Approximate values from a learned model for real and hypothetical materials (not calculations):

AlNb5 (Cmmm, No. 65) by ML-r2SCAN+rVV10 -> bulk elastic modulus 172 GPa
Li2Ni12P7 (P-6, No. 174) by ML-r²SCAN -> bulk elastic modulus 173 GPa
Al4As5Bi (I-4, No. 82) by ML-r2SCAN+rVV10 -> bulk elastic modulus 66 GPa
As6Ba9F10Mg3Sn (P-1, No. 2) by ML-r²SCAN -> bulk elastic modulus 47.9 GPa
Hf3B2 (P4/mbm) by ML-r²SCAN -> bulk elastic modulus 171 GPa
AlCuGaV (Pmmm, No. 47) by ML-r²SCAN -> bulk elastic modulus 133 GPa
Al4MgMn3Zn24 (Cmc2_1, No. 36) by ML-r²SCAN -> bulk elastic modulus 85 GPa
FeGaGe2 (Cmmm, No. 65) by ML-r²SCAN -> bulk elastic modulus 87 GPa
Co6Cu2HgS8Te4 (Fd-3m, No. 227) by ML-r²SCAN -> bulk elastic modulus 100 GPa
Zn4Zr3 (I4/mmm, No. 139) by ML-r²SCAN -> bulk elastic modulus 106 GPa
HgPSSeTe (Pc, No. 7) by ML-r2SCAN+rVV10 -> bulk elastic modulus 22.5 GPa
Al11Au18Ga3MgNi2 (P3m1, No. 156) by ML-r²SCAN -> bulk elastic modulus 125 GPa